ML estimates for possibly hypothetical materials:

| crystal | space group | method | remark | result |
|---|---|---|---|---|
| LiO6PSi2 | C2/c, No. 15 | ML-r²SCAN+U | - | Young's modulus 95 GPa |
| Cu2Te6Ti9 | P-62m, No. 189 | ML-r2SCAN meta-GGA | - | root-mean-square Fermi velocity 1.92 ×10⁵ m/s |
| GaP/In0.5Ga0.5P heterojunction, strained to In0.125Al0.875As (001) | - | ML-HSE06+SOC | - | predicted band gap Eg of GaP 1.26 eV |
| MoSe5Sn | P3, No. 143 | ML-r²SCAN+rVV10 | - | cohesive energy (E_coh) 3.68 eV per atom |
| BaKO4Sb | Pnma, No. 62 | ML-r²SCAN shifted to the HSE06 gap | - | predicted absorption edge offset above Eg 0.241 eV |
| GeSi2As3 | C2/m | ML-r²SCAN+rVV10 | - | maximum phonon frequency 471 cm⁻¹ |
| Ag3Pd2Ti35 | Fddd, No. 70 | ML-r2SCAN meta-GGA | - | daylight transmission at 10 nm thickness 22.2 % |
| O6PtSc2Ti | Cmmm, No. 65 | ML-r2SCAN meta-GGA | - | net magnetization 0.000 Bohr magnetons per atom |
| O4PrSb | P2_1/c, No. 14 | ML-r2SCAN meta-GGA | - | electron-polaron mass m_pol 0.71 m_0 |
| Be3FeGe4O12 | Pm | ML-r²SCAN+U | - | net magnetization 0.032 Bohr magnetons per atom |
| In2Ge3Bi | C2/c | ML-r2SCAN meta-GGA | - | interband ε2 at 2 eV 27.0 |
| Ca2Ni7Al12 | Fd-3m | ML-r2SCAN meta-GGA | probably metallic, and in good metals electrons carry most of the heat | minimum phonon thermal conductivity 1.44 W/(m K) |